Estimated by a model fitted to DFT

W migration by the interstitial mechanism in GaN (P63mc) (wurtzite, charge +1) was studied in ML-predicted HSE06, where its migration barrier equals 1.33 eV.
Within surrogate r2SCAN, mobile interstitial Ta carrying total charge +5 in zinc-blende ZnTe is found to have a migration enthalpy of 1.98 eV.
Within estimated HSE06, a nearest-neighbor pair of a fluorine interstitial and cadmium replacing a hafnium atom in ferroelectric orthorhombic HfO2 is found to have a binding energy, neutral complex from neutral partners of 1.1 eV.
Within surrogate HSE06, W on Al's site next to interstitial Be in wurtzite AlN (remark: shallow levels aren't counted) is found to have a ε(+1/0) above the valence band maximum of 3.78 eV.
S at a site normally held by C immediately neighbouring interstitial Co in 3C-SiC was studied in ML-HSE06, where its stabilization energy of the pair in S_C(+2) + Co_i(+1) + e⁻ → S_C–Co_i(+2) equals -0.86 eV.
The 0 state of vacancy-assisted Re on Zn sites (with V_Zn) in ZnSe (F-43m) (zinc-blende) was studied in ML-estimated r2SCAN, where its kinetic barrier to long-range diffusion equals 1.92 eV.
The Se_O substitutional defect paired with a vacant O site at nearest-neighbour distance in bixbyite In2O3 was studied in ML-HSE06, where its binding energy associated with Se_O(+6) + v_O(+2) → Se_O–v_O(+8) equals -2.64 eV.
Fe substituting for Si next to N replacing an O atom in alpha-quartz SiO2 was studied in ML-estimated HSE06 (remark: shallow levels aren't counted), where its transition level for +2/+1 relative to the VBM equals 0.53 eV.